Surrogate-model predictions

Q: What does ML-predicted r2SCAN+rVV10 give for the CaAg (010)/Ho (0001) interface?
A: The W_sep is 1.54 J/m².

Q: What does ML-predicted r2SCAN+rVV10 give for the TiSb2 (112)/Zn2PN3 (100) interface (remark: this method failed a lab check: work of separation)?
A: The W_sep is 1.43 J/m².

Task: estimate the ML-predicted r2SCAN+rVV10 result for the V6Si5 (010)/NiAs (10-10) interface.
Answer: W_sep 2.74 J/m²

Q: What does ML-predicted r2SCAN+rVV10 give for the Gd2BiO2 (101)/NiSi2 (110) interface?
A: The W_sep is 1.13 J/m².

Q: What does ML-predicted r2SCAN+rVV10 give for Fm-3m LuN(100) on Fm-3m NaBr(100)?
A: The W_sep is 0.37 J/m².

Task: estimate the ML-predicted r2SCAN+rVV10 result for the Ir2Si (001)/WC (10-11) interface.
Answer: W_sep 4.67 J/m²

Q: What does ML-predicted r2SCAN+rVV10 give for La(001) on ZnWO4(010) (wolframite structure) (remark: this method failed a lab check: a work of adhesion's change between two substrates)?
A: The W_sep is 1.9 J/m².

Q: What does ML-predicted r2SCAN+rVV10 give for Y(0001) on CaWO4(001) (scheelite structure) (remark: this method failed a lab check: a work of adhesion's change between two substrates)?
A: The W_sep is 1.75 J/m².

Q: What does ML-predicted r2SCAN+rVV10 give for the YMg (110)/NbIr (100) interface?
A: The W_sep is 3.98 J/m².

Q: What does ML-predicted r2SCAN+rVV10 give for R32 Ni3S2(10-11) on Pm-3m CsCl(110) (remark: this method failed a lab check: work of separation)?
A: The W_sep is 0.45 J/m².

Q: What does ML-predicted r2SCAN+rVV10 give for the Zn (0001)/Ni2Si (101) interface?
A: The W_sep is 2.51 J/m².

Task: estimate the ML-predicted r2SCAN+rVV10 result for the NiCl2 (0001)/BaF2 (111) interface.
Answer: W_sep 0.25 J/m²

Q: What does ML-predicted r2SCAN+rVV10 give for the Ru7B3 (0001)/SrSn2As2 (0001) interface?
A: The W_sep is 2.31 J/m².

Task: estimate the ML-predicted r2SCAN+rVV10 result for the W2B (001)/YSe (100) interface.
Answer: W_sep 2.35 J/m²

Q: What does ML-predicted r2SCAN+rVV10 give for the Al (111)/SrMg2N2 (0001) interface (remark: this method failed a lab check: work of separation)?
A: The W_sep is 1.3 J/m².

Q: What does ML-predicted r2SCAN+rVV10 give for the cubic CuI (110)/Ta2O5 (100) interface?
A: The W_sep is 0.23 J/m².